Machine-learning estimates, not calculations

estimated HSE06 run on monoclinic Ga2O3, interstitial F in the first coordination shell of Al on the Ga sublattice (remark: shallow levels aren't counted) finished: 0/-1 charge-state transition energy above the VBM = 1.37 eV
ML-estimated HSE06 run on wurtzite GaN, Hf substituting for Ga paired with a N interstitial finished: energy lowering upon pairing, Hf_Ga(+1) + N_i(-1) → Hf_Ga–N_i(0) = 1.47 eV
estimated HSE06 run on cubic diamond (C), Au substituting for C paired with Ba replacing a C atom finished: binding energy of the neutral pair = 6.41 eV
ML-predicted r2SCAN run on HfZrO4, Bi interstitial in the +5 charge state, ordered ferroelectric finished: migration energy = 2.49 eV
ML-estimated HSE06 run on alpha-quartz SiO2 (P3221), N_O-V_Si complex finished: pair binding energy for a Fermi level at the valence band's top = 4.84 eV
ML-predicted HSE06 run on InGaZnO4 (P2/m), S occupying one O site and one B atom in place of a host Zn atom on neighbouring sites, an ordered alloy (remark: shallow levels aren't counted) finished: +5/+3 thermodynamic level below the CBM = 2.44 eV
ML-HSE06 run on monoclinic HfO2, Nb substituting for Hf directly beside Li substituting for Hf finished: energy released by the reaction Li_Hf(0) + Nb_Hf(+1) → Li_Hf–Nb_Hf(+1) = 0.26 eV
ML-HSE06 run on CuAu-I ordered InGaAs2 (P-4m2), F on As's site next to Re on In's site, an ordered alloy finished: binding energy when E_F lies at mid-gap = 0.29 eV
surrogate HSE06 run on baddeleyite (ZrO2), nearest-neighbor pair of a zirconium atom at an interstitial site and germanium on the zirconium site (remark: shallow levels aren't counted) finished: transition level above valence band (+2/0) = 3.68 eV
ML-predicted r2SCAN run on SrTiO3, interstitially diffusing Ni [+4], tetragonal finished: diffusion barrier = 2.14 eV
ML-estimated HSE06 run on wurtzite AlN (P63mc), one Mn atom in an interstitial position immediately neighbouring K occupying one Al site finished: binding energy of the complex formed via K_Al(-2) + Mn_i(+2) → K_Al–Mn_i(0) = 3.09 eV
surrogate HSE06 run on rutile SnO2 (P42/mnm), Ca_Sn-Cu_i pair finished: binding energy associated with Ca_Sn(-2) + Cu_i(+2) → Ca_Sn–Cu_i(0) = 2.44 eV
ML-r2SCAN run on Sc2O3 (Ia-3), vanadium migration by the interstitial mechanism, bixbyite, charge +1 finished: migration barrier = 2.03 eV
surrogate HSE06 run on alpha-Al2O3 (R-3c), F interstitial paired with one N atom in place of a host O atom at nearest-neighbour distance finished: binding energy (positive if they attract) (between neutral defects) = 1.53 eV
surrogate HSE06 run on 4H-SiC, B on Si's site next to Ca on C's site finished: stabilization energy of the pair in B_Si(-1) + Ca_C(+2) → B_Si–Ca_C(+1) = 2.98 eV
estimated HSE06 run on bulk hexagonal BN, one Re atom in place of a host B atom directly beside O on the N sublattice finished: E_B (neutral) = 2.97 eV